A fitted model's guesses for possibly hypothetical materials (not first-principles results)

Calculations on monoclinic Mg<sub>4</sub>GeSbTe<sub>2</sub>Br<sub>5</sub> (space group P2<sub>1</sub>/c) (temperature: 300) with ML-r2SCAN+rVV10 yield an average LTC at 300 K excluding isotope scattering, from r2SCAN Boltzmann transport calculations of 1.52 W/(m·K).
With ML-hybrid DFT (HSE06), we obtain for the H interstitial in tetragonal CuHg<sub>2</sub>AlSe<sub>4</sub> (space group I-4) (remark: further charges may be stable) a trap level E<sub>t</sub> − E<sub>v</sub> (+/0) of 0.86 eV.
Calculations on the (011) surface of Ag2HgSiSe3S (space group Pmn21) with ML-r2SCAN+rVV10 yield an E<sub>vac</sub> − E<sub>VBM</sub> of 5.51 eV.
With an ML model of a dielectric-dependent hybrid+SOC, we obtain for a SrHfO<sub>3</sub>/BaTiO<sub>3</sub> heterostructure, (001) orientation, at the in-plane lattice constant of PbSnO<sub>3</sub> (remark: this method failed a lab check) a conduction band lineup (BaTiO<sub>3</sub> measured from SrHfO<sub>3</sub>) of -2.47 eV.
With ML-DFT (r2SCAN), we obtain for ZnSe(001) contacted by VAu<sub>2</sub> an interface energy per unit area of 0.78 J m-2.
Calculations on triclinic C<sub>18</sub>Na<sub>8</sub>B<sub>2</sub>Tl<sub>4</sub>O<sub>4</sub> (space group P-1) with ML-r2SCAN+rVV10 yield a shear elastic modulus of 24.3 GPa.
With ML-r2SCAN+rVV10 with HSE06 band edges, we obtain for 1L-MoS<sub>2</sub> in contact with VN(100) (remark: this method failed a lab check) an n-SBH of 0.22 eV.
With ML-r2SCAN with HSE06 band edges, we obtain for a substitutional Pm impurity at the Cu site in tetragonal BaCuSeF (space group P4/nmm) (in the growth that favours it most) (remark: further charges may be stable) a defect formation energy at mid-gap of 4.98 eV.
Calculations on triclinic PrB<sub>3</sub>O<sub>4</sub>F<sub>4</sub> (space group P-1) with ML-DFT (r2SCAN) yield an ε(0) of 5.87.
Calculations on Hf on Ta's site in RbTaO3 (space group Pm-3m) (in the growth that favours it most) with ML-r2SCAN with HSE06 band edges (remark: further charges may be stable) yield a defect formation energy at mid-gap of -0.38 eV.
With ML-r2SCAN with HSE06's shift, we obtain for amorphous Al<sub>29.4</sub>Hf<sub>11.4</sub>O<sub>43.8</sub>N<sub>15.4</sub> (remark: a learned potential made the glass; this method failed a lab check) a predicted optical gap E<sub>opt</sub> from Tauc extrapolation of 4.39 eV.
With ML-r2SCAN+rVV10, we obtain for Ir(001) bonded to Pt<sub>2</sub>Si(101) (remark: this method failed a lab check) an ideal work of separation of 3.70 J m-2.
With an ML model of a dielectric-dependent hybrid+SOC, we obtain for SrHfO3/La0.5Bi0.5ScO3 on SrSn0.25Ti0.75O3(001) (remark: this method failed a lab check) a valence band lineup (SrHfO<sub>3</sub> measured from La<sub>0.5</sub>Bi<sub>0.5</sub>ScO<sub>3</sub>) of -1.30 eV.
With an ML model of a dielectric-dependent hybrid+SOC, we obtain for a β-Al<sub>0.25</sub>In<sub>0.25</sub>Ga<sub>1.5</sub>O<sub>3</sub>/β-(Al<sub>x</sub>Ga<sub>1−x</sub>)<sub>2</sub>O<sub>3</sub> (x = 0.375) heterostructure, (010) orientation, at the in-plane lattice constant of β-AlGaO<sub>3</sub> (remark: this method failed a lab check) a conduction band lineup (β-Al<sub>0.75</sub>Ga<sub>1.25</sub>O<sub>3</sub> measured from β-Al<sub>0.25</sub>In<sub>0.25</sub>Ga<sub>1.5</sub>O<sub>3</sub>) of 0.89 eV.
Calculations on amorphous germanium-silicon-antimony-tellurium (30 at.% Ge, 31 at.% Si, 19 at.% Sb and 20 at.% Te) with ML-r2SCAN+rVV10 (remark: a learned potential made the glass) yield a modulus of elasticity of 49.9 GPa.
With an ML model of a learned potential, we obtain for amorphous Si<sub>31</sub>Sc<sub>4.2</sub>O<sub>57.6</sub>N<sub>7.1</sub> a mass density (ρ) of 2.44 g/cm3.
Calculations on orthorhombic WAs<sub>15</sub>Sn<sub>8</sub>P<sub>8</sub> (space group C222<sub>1</sub>) with ML-r2SCAN+rVV10 yield an enthalpy of formation of 0.03 eV atom⁻¹.
With ML-DFT (r2SCAN), we obtain for Nb5ReSi2Ni2B4 (space group P4mm) a predicted band gap of 0.00 eV.
Calculations on a β-(Al<sub>x</sub>Ga<sub>1−x</sub>)<sub>2</sub>O<sub>3</sub> (x = 0.375)/β-(Al<sub>x</sub>Ga<sub>1−x</sub>)<sub>2</sub>O<sub>3</sub> (x = 0.75) heterostructure, (−201) orientation, at the in-plane lattice constant of β-Al<sub>0.75</sub>In<sub>0.5</sub>Ga<sub>0.75</sub>O<sub>3</sub> with an ML model of a dielectric-dependent hybrid+SOC (remark: this method failed a lab check) yield a conduction band lineup (β-Al<sub>1.5</sub>Ga<sub>0.5</sub>O<sub>3</sub> measured from β-Al<sub>0.75</sub>Ga<sub>1.25</sub>O<sub>3</sub>) of 0.60 eV.
Calculations on amorphous Fe69Nb25Ta6 with ML-DFT (r2SCAN) (remark: a learned potential made the glass; the modulus is about 15% above a fully relaxed glass's) yield a modulus of elasticity of 138 GPa.
With ML-hybrid DFT (HSE06), we obtain for amorphous germanium-arsenic-sulfur (28 at.% Ge, 8 at.% As and 64 at.% S) (remark: a learned potential made the glass) a predicted electronic band gap ignoring tail states of 2.95 eV.
Calculations on an In<sub>x</sub>Al<sub>1−x</sub>P (x = 0.1875)/Al<sub>0.6875</sub>Ga<sub>0.3125</sub>As<sub>0.25</sub>P<sub>0.75</sub> heterostructure, (110) orientation, at the in-plane lattice constant of Si<sub>0.8125</sub>Ge<sub>0.1875</sub> with ML-HSE06+SOC (remark: this method failed a lab check) yield a valence band lineup (In<sub>0.1875</sub>Al<sub>0.8125</sub>P measured from Al<sub>0.6875</sub>Ga<sub>0.3125</sub>As<sub>0.25</sub>P<sub>0.75</sub>) of -0.18 eV.
Calculations on Fr2AsH4F10 (space group P21/c) with ML-r2SCAN+U (remark: without LO-TO splitting) yield an ω<sub>max</sub>(Γ) of 3169 cm^-1.
Calculations on rhombohedral Fr<sub>3</sub>Rb<sub>3</sub>CaBr<sub>8</sub> (space group R-3m) with ML-r2SCAN+rVV10 yield a CBM effective mass of 0.40 m_e.